Estimates, from a fitted model

Columns: ML-estimated transverse velocity [km/s]; ML-estimated shear modulus μ [GPa]; ML-estimated thermal conductivity k [W/(m K)]
Sn2Mo | 2.7, 66, 6.6
Cu3Se2O9 | 2.5, 28, 3.0
La2Ga2CuSO10 | 2.7, 40, 2.3
LiVTeO6 | 3.4, 51, 3.8
Ba2Nd2O5 | 2.7, 45, 1.4
ZrBe4Ge2O10 | 4.5, 90, 5.9
Ba6Ca3Ti4O17 | 3.4, 58, 2.0
Ta2CS | 2.9, 100, 25
SrCuNiAs2 | 2.4, 36, 16
SrCo0.99Ni1.01As2 (I4/mmm) | 2.3, 32, 14
MnNi1.14Cu0.86Sb | 1.9, 31, 17
CdNaSb3Sr3 | 2.1, 21, 1.1
CsTlAgI3 | 1.1, 6.4, 0.19
SeIrSb | 2.7, 80, 8
Rh0.99O0.01 | 3.6, 150, 150
TiFeSb | 2.9, 57, 12
Ta3Ge (Pm-3n) | 2.4, 80, 12
TbAgSbP3 | 2.5, 37, 1.7
CuSbSeO | 2.1, 32, 1.2
LuBiNi0.96Co0.04 | 2.2, 53, 3.0
Sb2PtS6 (P42/mnm) | 2.1, 24, 5.2
F2 | 1.4, 3.5, 2.3
OSi0.24P0.76Te | 1.7, 11, 2.0
Hf2AlN (P63/mmc) | 3.2, 110, 31
Gd0.6Zr0.4 | 1.8, 25, 7.8
thallium phosphide (TlP) | 1.8, 25, 7.1
Er2H2C (P-3m1) | 2.9, 62, 4.9
Ba0.92Sn1.9Ni4Sb10.1 | 2.4, 42, 11
H3O4Te3 | 1.7, 13, 1.6
K0.75Li0.25In0.032IrO3 | 2.5, 40, 2.6
La0.3Ce0.7Zn | 1.8, 22, 11
Ba(HS)2 | 1.8, 10, 2.3